Compound  Space group  Theory  Remark  Result
Lu2AlF9  P-3m1  ML-DFT (r2SCAN)  -  electronic permittivity 2.00
Pb3PdO5  P21  ML-DFT (r2SCAN)  -  shear modulus 22.5 GPa
monoclinic CuAl(001) contact to hexagonal MoTe2(0001)  -  ML-r2SCAN+rVV10 with HSE06 band edges  this method failed a lab check  electron barrier 0.34 eV
U2TaV3Hg6  P-6m2  ML-DFT (r2SCAN)  -  energy of formation 0.05 eV/atom